According to ML-r²SCAN, the indium–zirconium anti-site defect pair in In3Zr2 (Fdd2) (charge: 0) has an energy to exchange two nearby atoms of 1.99 eV.
At the ML-r²SCAN level, the oxygen–niobium anti-site defect pair in NbO5P (Cmc2_1) (charge: 0) shows an energy to exchange two nearby atoms of 9.99 eV.
According to ML-r²SCAN, Au and Ga on each other's sites in LiAuGa (P-6m2) (charge: 0) has an energy to exchange two nearby atoms of 0.43 eV.
At the ML-r²SCAN level, Ru and Nb on each other's sites in NbRu2 (P63/mmc) (charge: 0) shows an energy to exchange two nearby atoms of 0.54 eV.
At the ML-r²SCAN level, the scandium–nickel anti-site defect pair in Ni12Ti3Sc (Im-3m) (charge: 0) shows an energy to exchange two nearby atoms of 2.32 eV.
At the ML-r²SCAN level, the cobalt–rhodium anti-site defect pair in Rh3Co10Al3 (Fd-3m) (charge: 0) shows an energy to exchange two nearby atoms of -0.09 eV.
At the ML-r²SCAN+rVV10 level, Au and Sr on each other's sites in SrAu2 (Cmcm) (charge: 0) shows an energy to exchange two nearby atoms of 2.85 eV.
According to ML-r²SCAN, the ruthenium–antimony anti-site defect pair in RuLaSb2 (P4/nmm) (charge: 0) has an energy to exchange two nearby atoms of 3.18 eV.
At the ML-r²SCAN level, the gold–zinc anti-site defect pair in AuZn (Pnma) (charge: 0) shows an energy to exchange two nearby atoms of 0.42 eV.
According to ML-r²SCAN, the gold–scandium anti-site defect pair in Au4Sc (I4/m) (charge: 0) has an energy to exchange two nearby atoms of 1.87 eV.
At the ML-r²SCAN level, the gallium–platinum anti-site defect pair in PtGaMn4N2 (P-6m2) (charge: 0) shows an energy to exchange two nearby atoms of 0.57 eV.
According to ML-r²SCAN, the nickel–iron anti-site defect pair in FeNi3Pm2Ge4 (P-4m2) (charge: 0) has an energy to exchange two nearby atoms of -0.01 eV.
According to ML-r²SCAN, La and Na on each other's sites in Na2LaPuS4 (P2/m) (charge: 0) has an energy to exchange two nearby atoms of 0.42 eV.
According to ML-r²SCAN, Sr and Zn on each other's sites in SrZnSi2S6 (C2/c) (charge: 0) has an energy to exchange two nearby atoms of 2.10 eV.
According to ML-r²SCAN+rVV10, the tellurium–selenium anti-site defect pair in Bi2Se2Te (C2) (charge: 0) has an energy to exchange two nearby atoms of 0.08 eV.
At the ML-r²SCAN level, the vanadium–titanium anti-site defect pair in V3TiC4 (Pm-3m) (charge: 0) shows an energy to exchange two nearby atoms of -0.20 eV.